Q: What does ML-r²SCAN give for cubic Ga$_{3}$Nb$_{7}$N$_{6}$ [#227]?
A: The plasma frequency is 2.6 eV.

Q: What does ML-r²SCAN give for tetragonal PdPtTi$_{2}$ [#123]?
A: The plasma frequency is 5.1 eV.

Q: What does ML-r2SCAN+rVV10 give for Ca4Y2Sc3Al3 [R3m]?
A: The plasma frequency is 1.6 eV.

Task: estimate the ML-r2SCAN+rVV10 result for AgNiTiS3 [P21/m].
Answer: plasma frequency 1.5 eV